# Values estimated by a neural network (not calculations)

4H-SiC(000-1) covered by MoIr3
functional: ML-r²SCAN with HSE06 band edges
remark: this method failed a lab check
electron barrier height: 1.1 eV

AlGaN2(0001) covered by MoB
functional: ML-r²SCAN with HSE06 band edges
remark: this method failed a lab check
electron barrier height: 2.2 eV

Be4B on GaN(0001)
functional: ML-r²SCAN with HSE06 band edges
remark: this method failed a lab check
electron barrier height: 0.3 eV

H-terminated diamond(110) covered by YC2
functional: ML-r²SCAN with HSE06 band edges
remark: this method failed a lab check
electron barrier height: 4.2 eV

AlN(0001) covered by YGa2
functional: ML-r²SCAN with HSE06 band edges
remark: this method failed a lab check
electron barrier height: 2.4 eV

Si(110) covered by HfRu, with interfacial Se
functional: ML-r²SCAN with HSE06 band edges
remark: this method failed a lab check
electron barrier height: 0.3 eV

CdS(000-1) covered by VAu2
functional: ML-r²SCAN with HSE06 band edges
remark: this method failed a lab check
electron barrier height: 0.5 eV

Ga2AsSb(001) covered by La2Sn5
functional: ML-r²SCAN with HSE06 band edges
remark: this method failed a lab check
electron barrier height: -0.1 eV

GaP(110) covered by CaMg2
functional: ML-r²SCAN with HSE06 band edges
remark: this method failed a lab check
electron barrier height: 1.0 eV

ZnO(0001) covered by YAg
functional: ML-r²SCAN with HSE06 band edges
remark: this method failed a lab check
electron barrier height: -0.3 eV

InAs(001) covered by LaOs2
functional: ML-r²SCAN with HSE06 band edges
remark: this method failed a lab check
electron barrier height: -0.7 eV

AuGa on N-terminated diamond(001)
functional: ML-r²SCAN with HSE06 band edges
remark: this method failed a lab check
electron barrier height: 3.3 eV

ErPt2 on F-terminated diamond(110)
functional: ML-r²SCAN with HSE06 band edges
remark: this method failed a lab check; 4f levels left out
electron barrier height: 0.7 eV

Ge(110) covered by WRh3
functional: ML-r²SCAN with HSE06 band edges
remark: this method failed a lab check
electron barrier height: 0.6 eV

AlN(0001) covered by Li
functional: ML-r²SCAN with HSE06 band edges
remark: this method failed a lab check
electron barrier height: 1.9 eV

Ta3Sb on GaAs(110)
functional: ML-r²SCAN with HSE06 band edges
remark: this method failed a lab check
electron barrier height: 0.6 eV